* ScAlN2 (010) [Pmc21] [wurtzite (10-10)] on a BaCO3 (101) [Pnma] substrate, lattice match 2: ML-r²SCAN+rVV10 with HSE06 band edges barrier height for electrons going from BaCO3 to ScAlN2 0.68 eV
* Bi2Al4O9 (100) [Pbam] on a BaSnO3 (100) [Pm-3m] substrate: ML-r²SCAN+rVV10 with HSE06 band edges barrier height for electrons going from BaSnO3 to Bi2Al4O9 1.49 eV
* F-43m BP(110) on P21/c Ca3WO6(010): ML-r²SCAN+rVV10 with HSE06 band edges barrier height for electrons going from Ca3WO6 to BP 0.60 eV
* NdSe2 (100) [P21/c] on an AlGaAs2 (001) [P-4m2] [zincblende (100)] substrate: ML-r²SCAN+rVV10 with HSE06 band edges (remark: 4f levels left out) barrier height for electrons going from AlGaAs2 to NdSe2 -1.68 eV
* I4/mmm SrO2(001) on P3221 SiO2(10-10): ML-r²SCAN+rVV10 with HSE06 band edges barrier height for electrons going from SiO2 to SrO2 -0.86 eV
* CsAu (110) [Pm-3m] on an AlN (10-10) [P63mc] substrate: ML-r²SCAN+rVV10 with HSE06 band edges barrier height for electrons going from AlN to CsAu -3.23 eV
* Fd-3m Ge(111) on Pnma CaH2(011): ML-r²SCAN+rVV10 with HSE06 band edges barrier height for electrons going from CaH2 to Ge -0.91 eV
* I-42d CuBSe2(101) on P63/mmc TlInS2(0001): ML-r²SCAN+rVV10 with HSE06 band edges barrier height for electrons going from TlInS2 to CuBSe2 1.46 eV
* ZrS3 (001) [P21/m] on a BaSb2O6 (10-11) [P-31m] substrate: ML-r²SCAN+rVV10 with HSE06 band edges barrier height for electrons going from BaSb2O6 to ZrS3 -1.24 eV
* RbI (100) [Fm-3m] on a LiRhO2 (10-14) [R-3m] substrate: ML-r²SCAN+rVV10 with HSE06 band edges barrier height for electrons going from LiRhO2 to RbI 0.03 eV
* MnTe (10-12) [P63/mmc] on a LaOCl (001) [P4/nmm] substrate: ML-r²SCAN+rVV10 with HSE06 band edges barrier height for electrons going from LaOCl to MnTe -1.02 eV
* La4Ti3O12 (0001) [R-3] on a CuBS2 (103) [I-42d] substrate: ML-r²SCAN+rVV10 with HSE06 band edges barrier height for electrons going from CuBS2 to La4Ti3O12 0.57 eV
* SnSe (010) [Cmcm] on a MgSe2 (100) [Pa-3] substrate: ML-r²SCAN+rVV10 with HSE06 band edges barrier height for electrons going from MgSe2 to SnSe -0.83 eV
* CdS (0001)A [P63mc] on a SrTiO3 (110) [Pm-3m] substrate: ML-r²SCAN+rVV10 with HSE06 band edges barrier height for electrons going from SrTiO3 to CdS -0.16 eV
* Fd-3m ZnGa2O4(111) on Cmce BaSiN2(010): ML-r²SCAN+rVV10 with HSE06 band edges barrier height for electrons going from BaSiN2 to ZnGa2O4 -1.83 eV
* Pnma BaBr2(001) on Fd-3m CoAl2O4(110): ML-r²SCAN+rVV10 with HSE06 band edges barrier height for electrons going from CoAl2O4 to BaBr2 -0.51 eV